1. amorphous Zn0.9Hf0.1O1.1/single-layer MoS2 stack: ML-r2SCAN with hybrid band edges (remark: a learned potential made the glass; this method failed a lab check) CBO (Zn0.9Hf0.1O1.1 − MoS2) 0.78 eV
2. amorphous Ge0.4Zr0.6O2/single-layer WSe2 stack: ML-r2SCAN with hybrid band edges (remark: a learned potential made the glass; this method failed a lab check) CBO (Zr0.6Ge0.4O2 − WSe2) 0.81 eV